Machine-learning estimates, not calculations

{"formula": "SiO₂(100) [P4₁2₁2]/BeTe(110) interface", "xc": "ML-estimated r2SCAN+rVV10", "separation work [J m-2]": 1.84}
{"formula": "Nb₂Se₃(10-1)/NbAs(101) interface", "xc": "ML-estimated r2SCAN+rVV10", "separation work [J m-2]": 0.77}
{"formula": "PtTe₂(0001)/DyH₂(111) interface", "xc": "ML-estimated r2SCAN+rVV10", "separation work [J m-2]": 1.22}
{"formula": "NbP(101)/NbIr(100) interface", "xc": "ML-estimated r2SCAN+rVV10", "separation work [J m-2]": 4.29}
{"formula": "I4/mcm Nb5Ge3(110) on P-6m2 TaN(11-20)", "xc": "ML-estimated r2SCAN+rVV10", "separation work [J m-2]": 4.03}
{"formula": "BaNb₇O₉(001)/BiInO₃(110) interface", "xc": "ML-estimated r2SCAN+rVV10", "remark": "this method failed a lab check: work of separation", "separation work [J m-2]": 1.08}
{"formula": "MoGe₂(001)/Co₂MnGa(110) interface", "xc": "ML-estimated r2SCAN+rVV10", "separation work [J m-2]": 3.41}
{"formula": "Zn(0001) on a NaF(110) (rock salt type) substrate", "xc": "ML-estimated r2SCAN+rVV10", "remark": "this method failed a lab check: a work of adhesion's change between two substrates", "ideal work of separation (W_sep) [J m-2]": 0.53}
{"formula": "Os(0001)/Mg(10-10) interface", "xc": "ML-estimated r2SCAN+rVV10", "separation work [J m-2]": 2.97}
{"formula": "TlF(100)/Ca₂SiO₄(010) interface", "xc": "ML-estimated r2SCAN+rVV10", "separation work [J m-2]": 0.72}
{"formula": "CrO₂(110)/TiIr₃(100) interface", "xc": "ML-estimated r2SCAN+rVV10", "separation work [J m-2]": 3.09}
{"formula": "P63/mmc TaS2(0001) on Fd-3m LiGa(110)", "xc": "ML-estimated r2SCAN+rVV10", "separation work [J m-2]": 1.24}
{"formula": "Ti₅Si₄(100)/CoGa(111) interface", "xc": "ML-estimated r2SCAN+rVV10", "separation work [J m-2]": 4.83}
{"formula": "ZnSe(111)B/Ge₂As₂Te₅(0001) interface", "xc": "ML-estimated r2SCAN+rVV10", "separation work [J m-2]": 0.41}
{"formula": "NiS(10-11)/WC(11-20) interface", "xc": "ML-estimated r2SCAN+rVV10", "separation work [J m-2]": 3.34}
{"formula": "P63mc InN(10-10) on Pm-3m TlCl(110)", "xc": "ML-estimated r2SCAN+rVV10", "separation work [J m-2]": 0.77}
{"formula": "Ta₂GaC(0001)/Sr₂NI(11-20) interface", "xc": "ML-estimated r2SCAN+rVV10", "remark": "this method failed a lab check: work of separation", "separation work [J m-2]": 1.21}
{"formula": "Cd(0001) on a Ta₂Si(112) (CuAl2 type) substrate", "xc": "ML-estimated r2SCAN+rVV10", "remark": "this method has passed no lab check, and failed one on pairs that react", "ideal work of separation (W_sep) [J m-2]": 2.06}
{"formula": "Ta₂C(0001)/CuBr(111)A interface", "xc": "ML-estimated r2SCAN+rVV10", "remark": "this method failed a lab check: work of separation", "separation work [J m-2]": 1.97}
{"formula": "TiO(201)/GaSb(110) interface", "xc": "ML-estimated r2SCAN+rVV10", "remark": "this method failed a lab check: work of separation", "separation work [J m-2]": 1.43}
{"formula": "TaP(001)/hexagonal MoS₂(0001) interface", "xc": "ML-estimated r2SCAN+rVV10", "remark": "this method failed a lab check: work of separation", "separation work [J m-2]": 2.2}
{"formula": "Ta₂C(0001)/AlGaAs₂(001) [zincblende (100)] interface", "xc": "ML-estimated r2SCAN+rVV10", "remark": "this method failed a lab check: work of separation", "separation work [J m-2]": 2.61}
{"formula": "Cr₂AlC(0001)/monoclinic MoO₂(10-1) interface", "xc": "ML-estimated r2SCAN+rVV10", "separation work [J m-2]": 3.63}
{"formula": "NiAl(110)/Nb₃B₂(100) interface", "xc": "ML-estimated r2SCAN+rVV10", "separation work [J m-2]": 4.11}